Estimates for ideal, clean interfaces

We ran ML-estimated r2SCAN+rVV10 on Fddd Sc2S3(001) on I-42d ZnGeP2(110) and found that its work of separation is 1.2 J/m².
When YSi (111) on top of CaF2 (111) is calculated with ML-estimated r2SCAN+rVV10 (remark: this method failed a lab check: work of separation), the work of separation is 0.68 J/m².
When VNi3 (001) on top of SrO (100) is calculated with ML-estimated r2SCAN+rVV10 (remark: this method failed a lab check: work of separation), the work of separation is 2.2 J/m².
We ran ML-estimated r2SCAN+rVV10 on W2B (211) on top of YSb (100) and found that its work of separation is 2.3 J/m².
We ran ML-estimated r2SCAN+rVV10 on MgAl2Se4 (0001) on top of BP (111)B and found that its work of separation is 0.22 J/m².
We ran ML-estimated r2SCAN+rVV10 on MoSe2 (0001) on top of LiH (100) and found that its work of separation is 0.36 J/m².
When TiSe (10-10) on top of KBr (100) is calculated with ML-estimated r2SCAN+rVV10 (remark: this method failed a lab check: work of separation), the work of separation is 0.19 J/m².
When Pd (110) on top of tetragonal MoO2 (101) is calculated with ML-estimated r2SCAN+rVV10, the work of separation is 2.46 J/m².
When LaSn3 (100) on top of NiSb (0001) is calculated with ML-estimated r2SCAN+rVV10, the work of separation is 2.68 J/m².
We ran ML-estimated r2SCAN+rVV10 on Pm-3m CoGa(110) on Fm-3m Pd(111) and found that its work of separation is 3.75 J/m².
We ran ML-estimated r2SCAN+rVV10 on C2/m TiO(20-1) on P42/mnm MgH2(110) (remark: this method failed a lab check: work of separation) and found that its work of separation is 1.05 J/m².
We ran ML-estimated r2SCAN+rVV10 on SrTiO3 (110) on top of RbCl (100) and found that its work of separation is 0.44 J/m².
When Pm-3m YMg(100) on R-3c LaCuO3(10-14) is calculated with ML-estimated r2SCAN+rVV10, the work of separation is 6.69 J/m².
We ran ML-estimated r2SCAN+rVV10 on ZrC (100) on top of TaB (111) and found that its work of separation is 3.05 J/m².
We ran ML-estimated r2SCAN+rVV10 on Pm-3m YAg(111) on P63/mcm Sc5Si3(0001) and found that its work of separation is 2.17 J/m².
When SrZn2As2 (10-11) on top of LaOCl (001) is calculated with ML-estimated r2SCAN+rVV10, the work of separation is 0.4 J/m².